Values estimated by a neural network for known or invented materials (not simulated directly):

Ba5Te4Se (space group Immm) by ML-r²SCAN+rVV10 and r²SCAN => hole polaron binding 40 meV
ordered Ba₀.₆₂₅Ca₀.₃₇₅O (space group R-3m, no. 166) by ML-r²SCAN+rVV10 and r²SCAN => hole polaron binding 249 meV
Ba₂Ge₅As₂P₄ (space group P4₂mc, no. 105) by ML-r²SCAN+rVV10 and r²SCAN => hole polaron binding 12.2 meV
ordered CuIn₀.₇₅Al₀.₂₅Se₂ (space group P1, no. 1) by ML-r2SCAN => hole polaron binding 10.8 meV
HfTeO4 (space group C2) by ML-r2SCAN => hole polaron binding 232 meV
ordered RaSe₀.₂S₀.₈ (space group C2/m, no. 12) by ML-r2SCAN => hole polaron binding 99 meV
Ca₃Ge₃WSO₇ (space group Pnma, no. 62) by ML-r2SCAN => hole polaron binding 143 meV
Sr₂MgSeSn (space group Cmc2₁, no. 36) by ML-r²SCAN+rVV10 and r²SCAN => hole polaron binding 19.0 meV
barium yttrium gallium sulfide Ba₂YGaS₅ (space group P-1, no. 2) by ML-r²SCAN+rVV10 and r²SCAN => hole polaron binding 88 meV
strontium arsenide SrAs (space group P-62m, no. 189) by ML-r²SCAN+rVV10 and r²SCAN => hole polaron binding 22.7 meV
RbZn5TeRhSe6 (space group P21) by ML-r²SCAN+rVV10 and r²SCAN => hole polaron binding 29 meV
BaZn5S6 (space group C2/m) by ML-r²SCAN+rVV10 and r²SCAN => hole polaron binding 66 meV
Al6Ge3BiS5 (space group Pmm2) by ML-r2SCAN => hole polaron binding 26.0 meV
ZnGeF₆ (space group R-3, no. 148) by ML-r2SCAN => hole polaron binding 478 meV
TiSiTe₄ (space group Cmc2₁, no. 36) by ML-r²SCAN+rVV10 and r²SCAN => hole polaron binding 4.8 meV
magnesium scandium niobium oxide Mg₂ScNbO₆ (space group R3, no. 146) by ML-r2SCAN => hole polaron binding 347 meV
barium lanthanum indium oxide Ba₂LaIn₃O₈ (space group R3m, no. 160) by ML-r2SCAN => hole polaron binding 264 meV
InAgSeS (space group P4₂/m, no. 84) by ML-r2SCAN => hole polaron binding 32 meV
lead aluminum oxide PbAl₂O₄ (space group R-3m, no. 166) by ML-r²SCAN+rVV10 and r²SCAN => hole polaron binding 282 meV
CdSnSbP (space group Cc) by ML-r2SCAN => hole polaron binding 3.1 meV
CaAs₂O₄ (space group C2, no. 5) by ML-r²SCAN+rVV10 and r²SCAN => hole polaron binding 270 meV
magnesium scandium sulfide MgSc₂S₄ (space group P2/m, no. 10) by ML-r2SCAN => hole polaron binding 73 meV
Na₂HgGeS₄ (space group Pmn2₁, no. 31) by ML-r2SCAN => hole polaron binding 79 meV
Sr₂SiS₄ (space group Pnma, no. 62) by ML-r²SCAN+rVV10 and r²SCAN => hole polaron binding 111 meV
Cs₄ZrGe₇O₁₈ (space group R-3m, no. 166) by ML-r2SCAN => hole polaron binding 364 meV
potassium magnesium hydride K₂MgH₄ (space group I4/mmm, no. 139) by ML-r2SCAN => hole polaron binding 388 meV
Pr₃AsO₇ (space group P-62m, no. 189) by ML-r2SCAN => hole polaron binding 309 meV
lithium manganese phosphide LiMnP (space group R-3m, no. 166) by ML-r²SCAN+rVV10 and r²SCAN => hole polaron binding 25.9 meV
InCu₂SbTe₂S₂ (space group P1, no. 1) by ML-r²SCAN+rVV10 and r²SCAN => hole polaron binding 11.3 meV
ScTeO₄ (space group Cc, no. 9) by ML-r2SCAN => hole polaron binding 325 meV
calcium actinium sulfide CaAc₂S₄ (space group I4₁, no. 80) by ML-r2SCAN => hole polaron binding 89 meV
Sr₄In₂Ge₂S₁₁ (space group P4cc, no. 103) by ML-r²SCAN+rVV10 and r²SCAN => hole polaron binding 81 meV